Estimates, from a fitted model

For each compound: ML-estimated room-temperature thermal conductivity [W/(m K)]; ML-estimated formation enthalpy [eV/atom]; ML-estimated tensile modulus [GPa]; ML-estimated Debye temperature [K]
Cs3Sc2I9 = 0.45 -1.62 17.9 114
HN2Sb = 11 0.24 67 324
AuNi2P2 = 24 -0.33 138 292
LiBiSe2 = 0.8 -0.73 52 204
IrO8Pr4 = 2.1 -3.06 152 369
MgS4Y2 (No. 12) = 3.2 -2.18 65 310
Lu0.99Tb0.01VO4 = 7.5 -3.15 149 409
NiAs3 = 16 -0.19 141 328
Sb3Te4 (No. 12) = 2.7 -0.11 43.7 158
AlHSe2 = 4.0 -0.67 37.0 227
Na2NiS5 = 2.0 -0.69 34.6 270
Cd0.65Co0.35Pb2F6 = 0.79 -2.36 60 240
Si3N3.6729Cl0.0371O0.22 (No. 227) = 26 -1.29 400 1024
Ag9Se5Tl = 0.19 -0.15 35.5 145
HfMnSb = 9 -0.51 142 281
Nd2Zr2Ti2O11 = 1.9 -3.62 190 494